Machine-learning estimates, not calculations

crystal, symmetry, system, functional, result
rhombohedral lanthanum aluminum oxide, -, complex formed by a vacancy on the oxygen sublattice and arsenic at the lanthanum position, estimated hybrid DFT (HSE06), association energy for As_La^{2+} + V_O^{2+} -> (As_La–V_O)^{4+} (positive = bound) 0.26 eV
wurtzite gallium mononitride, -, complex formed by titanium at the gallium position and manganese at the gallium position, ML-hybrid DFT (HSE06), association energy for neutral pair from neutral constituents (positive = bound) 1.92 eV
alpha-aluminium oxide, "R-3c, #167", complex formed by tin at the aluminum position and iodine at the oxygen position, ML-predicted hybrid DFT (HSE06), association energy for neutral pair from neutral constituents (positive = bound) 3.11 eV
baddeleyite-type hafnium dioxide, -, complex formed by tungsten at the hafnium position and manganese at the hafnium position, ML-estimated hybrid DFT (HSE06), association energy for Mn_Hf^{2-} + W_Hf^{-} -> (Mn_Hf–W_Hf)^{3-} (positive = bound) -0.04 eV
diamond (carbon), -, complex formed by an interstitial vanadium atom and titanium on a lattice site, ML-hybrid DFT (HSE06), association energy for Ti_C^{0} + vanadium_i^{2+} -> (Ti_C–vanadium_i)^{2+} (positive = bound) 1.18 eV
4H-carborundum, -, complex formed by chlorine at the silicon position and chlorine at the silicon position, ML-estimated hybrid DFT (HSE06), association energy for Cl_Si^{0} + Cl_Si^{+} -> (Cl_Si–Cl_Si)^{+} (positive = bound) 1.64 eV
α-quartz germanium oxide, "P3_121, #152", complex formed by sodium at the germanium position and magnesium at the germanium position, surrogate hybrid DFT (HSE06), association energy for Mg_Ge^{0} + Na_Ge^{0} -> (Mg_Ge–Na_Ge)^{0} (positive = bound) 2.95 eV
wurtzite AlN, P63mc, Fe on Al's site next to Na on Al's site, surrogate hybrid DFT (HSE06), association energy for Fe_Al^{-} + Na_Al^{2-} -> (Fe_Al–Na_Al)^{3-} (positive = bound) -0.95 eV
monoclinic gallia, -, complex formed by iron at the gallium position and iron at the gallium position, ML-hybrid DFT (HSE06), association energy for Fermi energy at mid-gap (positive = bound) 0.1 eV
β-Si3N4, P63/m, Li on Si's site next to Zr on Si's site, surrogate hybrid DFT (HSE06), association energy for neutral pair from neutral constituents (positive = bound) 0.67 eV
c-boron nitride, -, complex formed by niobium at the boron position and fluorine at the nitrogen position, ML-estimated hybrid DFT (HSE06), association energy for neutral pair from neutral constituents (positive = bound) 3 eV
ZB indium monophosphide, -, complex formed by titanium at the indium position and silicon at the indium position, ML-hybrid DFT (HSE06), association energy for Fermi energy at mid-gap (positive = bound) -0.29 eV